Surrogate-model predictions

estimated HSE gives the Hf–Sc complex (HfGa–ScGa) in GaAs (gallium monoarsenide) a binding energy (positive if they attract) (between neutral defects) of 0.04 eV.
surrogate HSE predicts that the Sc–Ni complex (Sc_Si–Niᵢ) in 3C-carborundum (F4̄3m) has a binding energy (positive if they attract) (Sc_Si(-1) + Ni_i(+1) → Sc_Si–Ni_i(0)) of 1.09 eV.
ML-predicted HSE gives the Ge–Sn complex (GeZn–SnZn) in ZnSe (zinc monoselenide) a binding energy (positive if they attract) (Fermi level at the conduction band's bottom) of 0.31 eV.
ML-predicted HSE predicts that O on Hf's site next to a vacancy of O in HfZrO4 (Pc) (an ordered alloy) has a binding energy (positive if they attract) (Fermi level at mid-gap) of 1.52 eV.
ML-predicted HSE gives the Au–Sc complex (AuSi–ScSi) in Si (elemental silicon) a binding energy (positive if they attract) (Au_Si(-1) + Sc_Si(-1) → Au_Si–Sc_Si(-2)) of 0.74 eV.
ML-predicted HSE predicts that the vacancy–Na complex (V_O–Naᵢ) in baddeleyite (zirconium(IV) oxide) has a binding energy (positive if they attract) (v_O(-1) + Na_i(+1) → v_O–Na_i(0)) of 0.98 eV.
ML-HSE gives Sc on Si's site next to interstitial Na in ZrSiO4 (I41/amd) a binding energy (positive if they attract) (Sc_Si(+1) + Na_i(+1) → Sc_Si–Na_i(+2)) of 0.12 eV.
estimated HSE predicts that the Ga–H complex (Ga_Al–Hᵢ) in AlN (aluminium nitride) has a binding energy (positive if they attract) (Ga_Al(0) + H_i(-1) → Ga_Al–H_i(-1)) of 0.06 eV.
surrogate HSE gives Mo on In's site next to Zn on In's site in zinc-blende InP (F-43m) a binding energy (positive if they attract) (between neutral defects) of 1.42 eV.
ML-predicted HSE predicts that the Ag–As complex (AgHf–AsHf) in HfSiO₄ (hafnium(IV) silicate) (I4₁/amd) has a binding energy (positive if they attract) (Ag_Hf(-2) + As_Hf(+1) → Ag_Hf–As_Hf(-1)) of 0.97 eV.
estimated HSE gives the C–P complex (CHf–PHf) in ferroelectric orthorhombic hafnium(IV) oxide a binding energy (positive if they attract) (C_Hf(0) + P_Hf(-1) → C_Hf–P_Hf(-1)) of 1.76 eV.
estimated HSE gives In on Ga's site next to Mo on Ga's site in β-Ga2O3 (C2/m) a binding energy (positive if they attract) (In_Ga(0) + Mo_Ga(+3) → In_Ga–Mo_Ga(+3)) of -0.08 eV.
estimated HSE predicts that the Ca–Ta complex (CaMo–TaMo) in 2H-moly disulfide has a binding energy (positive if they attract) (between neutral defects) of 0.46 eV.
ML-estimated HSE predicts that the Ga–La complex (GaAl–LaAl) in alpha-aluminum(III) oxide has a binding energy (positive if they attract) (Ga_Al(0) + La_Al(0) → Ga_Al–La_Al(0)) of 0.1 eV.
surrogate HSE predicts that the Ti–K complex (Ti_In–Kᵢ) in bixbyite diindium trioxide (Ia3̄) has a binding energy (positive if they attract) (Ti_In(+1) + K_i(+1) → Ti_In–K_i(+2)) of -0.19 eV.
ML-estimated HSE predicts that the Ga–Be complex (Ga_Si–Beᵢ) in zinc-blende SiGe (an ordered alloy) has a binding energy (positive if they attract) (Ga_Si(-1) + Be_i(0) → Ga_Si–Be_i(-1)) of 0.09 eV.